README: all listed values are machine-learned estimates of what the stated method would give and should not be cited as calculations or measurements. Some random noise has been added.

The ML-estimated r²SCAN result for the interface segregation energy (lowest-energy interface site minus semiconductor bulk site) of N substituting for Si located at the Si (110)/NiGe boundary (remark: an idealized interface) is -2.0 eV.
Turning to F on Ge's site next to interstitial S in zinc-blende SiGe (F-43m, an ordered alloy), the ML-estimated HSE06 complex binding energy (neutral defects, isolated defects minus complex) amounts to 3.66 eV.
Modelling one B atom in place of a host Si atom at the interface between TaAl₃ and Si (001) (remark: an idealized interface) with ML-estimated r²SCAN, one finds that the segregation energy per dopant atom is -0.8 eV.
ML-estimated HSE06 binding energy E_b for neutral defects (> 0 is attractive) for F on Ge's site next to O on Ge's site in diamond-cubic Ge (Fd-3m): 1.5 eV.
If you need the E_bind (positive = bound) for neutral defects for the complex formed by substitutional Li and interstitial B in germanium (Ge), ML-estimated HSE06 gives about 4.3 eV.
For the H_Si–Pd_Si pair in zinc-blende Si0.5Ge0.5 (an ordered alloy), the ML-estimated HSE06 binding energy of the complex (neutral pair from neutral constituents, positive = bound) is about 1.6 eV.
ML-estimated HSE06 predicts the complex binding energy (positive if bound) for neutral pair from neutral constituents for the (F_i + Au_Cd) complex in zinc-blende cadmium(II) telluride (F-43m, cubic) to be about 0.8 eV.
